Machine-learning estimates, not calculations

Pm-3n Mo3Si(100) on P2/c MgWO4(010)
functional: ML-predicted r2SCAN+rVV10
remark: this method failed a lab check: work of separation
work of separation: 1.28 J/m²

P-62m TaN(10-10) on P4/mmm NbRu(110)
functional: ML-predicted r2SCAN+rVV10
work of separation: 4.6 J/m²

InN(10$\bar{1}$0) with a Pt(100) overlayer
functional: ML-predicted r2SCAN+rVV10
remark: this method failed a lab check: work of separation
work of separation: 2.8 J/m²

Ac(100) with a Re(10$\bar{1}$0) overlayer
functional: ML-predicted r2SCAN+rVV10
work of separation: 3.01 J/m²

Im-3m Li(100) on R-3c AlF3(10-11)
functional: ML-predicted r2SCAN+rVV10
remark: this method failed a lab check: work of separation
work of separation: 1.37 J/m²

Pnna SnWO4(010) on Fm-3m Li2O(111)
functional: ML-predicted r2SCAN+rVV10
work of separation: 0.25 J/m²